Estimates, from a fitted model

Columns: ML-estimated fundamental band gap [eV]; ML-estimated formation enthalpy [eV atom⁻¹]; ML-estimated average volume per atom [Å³/atom]
BaSrCr2S8 = 1.5 -1.17 23.9
Cs<sub>0.5</sub>K<sub>0.5</sub>LaS<sub>2</sub> = 3.7 -2.15 30.6
Ca<sub>2</sub>P<sub>0.6</sub>N<sub>0.4</sub>Cl = 2.3 -1.83 22.9
MnPCH6O5 = 5.2 -1.33 9.06
Bi<sub>4</sub>Zn<sub>3</sub>Se<sub>9</sub> = 0.8 -0.46 26.2
Cd0.94Zn0.06Te = 1.5 -0.51 33.0
BaBr<sub>2.25</sub>Cl<sub>0.75</sub>Cs = 6.6 -2.50 37.9
Cu<sub>1.602</sub>Ag<sub>0.178</sub>Se = 1.1 -0.18 17.38
Rb<sub>1.9</sub>K<sub>0.1</sub>Cr<sub>2</sub>O<sub>7</sub> = 2.4 -1.94 17.75
BiCdFO<sub>2</sub> = 3.1 -1.60 15.35
Tl<sub>2</sub>TeI<sub>3.6</sub>Cl<sub>2.4</sub> = 1.6 -0.56 35.5
Gd<sub>0.99</sub>Nd<sub>0.01</sub>Fe<sub>3</sub>B<sub>4</sub>O<sub>12</sub> = 2.7 -2.46 9.88
As<sub>2</sub>PdO<sub>4</sub> = 1.9 -1.21 15.25
Na₃CoC₆As₆ = 2.0 0.31 21.3
potassium samarium tin sulfide (KSmSnS₄) = 2.5 -1.44 27.3
K<sub>2</sub>Hg<sub>3</sub>Sn<sub>2</sub>Te<sub>8</sub> = 1.0 -0.43 34.8